This document contains no calculations or measurements, only machine-learned estimates of what each named method would give. Some random noise has been added.

If ML-r²SCAN is used for carbon on the Si sublattice at the interface between TiAl2 (relaxed from COD 1528043) and Si(111) (remark: an idealized interface), the resulting dopant segregation energy (positive if the dopant prefers the semiconductor interior to every interface site) is -1.3 eV.
Within the ML-HSE06 approximation, the binding energy of the complex for neutral defects (positive if bound) for the (S_i–C_Ge) defect complex in zinc-blende Si0.5Ge0.5 (ordered alloy) takes the value 1.03 eV.
For the La_Ge–Li_Ge center in zincblende SiGe (an ordered alloy), ML-HSE06 gives the binding energy (positive if they attract) (between neutral defects) as 2.4 eV.
Modelling a substitutional bismuth atom at the boundary between Si(001) and a film of RhIn (relaxed from COD 1539275) (remark: an idealized interface) with ML-r²SCAN, one finds that the segregation energy (energy change on moving the dopant from inside the semiconductor to its most stable interface site) is -1.3 eV.
Based on ML-HSE06, the interstitial trapping energy (energy before capture minus energy after, neutral charge states throughout) for a dopant-vacancy complex of composition S2V in diamond cubic Si (Fd-3m) after capturing the Ti_i defect is estimated at about 2.26 eV.
Based on ML-r²SCAN, the relaxed separation work for Au(111)/WO3(001) with an amount of manganese equivalent to 0.27 ML between film and substrate (remark: not checked against measurements) is estimated at about 0.49 J/m^2.
Question: For the complex formed by Y at the Si position and Co at the Ge position in zinc blende SiGe (chemically ordered alloy), what is the binding energy (positive if they attract) (between neutral defects) in ML-HSE06? Answer: 2.0 eV.
The relaxed separation work obtained with ML-r2SCAN+rVV10 for HfC(110) coated with V(110), with 7.7 atoms/nm² of manganese at the boundary (remark: this method has passed no lab check, and failed one on pairs that react) is 5.09 J/m^2.
System: substitutional bismuth at the boundary between SiGe3(001) and a film of a-SiO2 (remark: an idealized interface; a learned potential made the glass); functional: ML-r²SCAN; best-site segregation energy (interface minus semiconductor interior): about -0.12 eV.
If ML-HSE06 is used for a F atom occupying an O lattice site complexed with a Bi atom occupying an O lattice site (F_O–Bi_O) in cassiterite (SnO₂), the resulting binding energy (positive if they attract) (between neutral defects) is 0.7 eV.
For the Au_i defect held at a vacancy whose nearest neighbours include two Sb in Si, the ML-HSE06 interstitial detachment energy (cost of moving the added interstitial far from the cluster, all species neutral) is 4.23 eV.
With the ML-HSE06 functional, the binding energy (positive if they attract) (between neutral defects) for vanadium on Ge's site next to Zn on Ge's site in rutile GeO2 (P42/mnm) works out to about 3.6 eV.
Result for a Se–Zr defect pair (Se_Ge–Zr_Ge) in zinc-blende SiGe (F-43m, alloy in an ordered configuration), ML-HSE06 level, binding energy Eb for neutral pair from neutral constituents (positive = bound): about 1.1 eV.
The complex binding energy for neutral defects (isolated defects minus complex) for the Ba-Sr pair (Ba$_{\mathrm{Si}}$–Sr$_{\mathrm{Ge}}$) in zinc-blende Si$_{0.5}$Ge$_{0.5}$ (F$\bar{4}$3m, ordered arrangement of the alloy atoms), according to ML-HSE06, is 2.1 eV.
With the ML-HSE06 functional, the association energy (neutral defects, > 0 is attractive) for a Na_Ge-Sn_Si pair in zinc blende Si0.5Ge0.5 (chemically ordered alloy) works out to 1.20 eV.
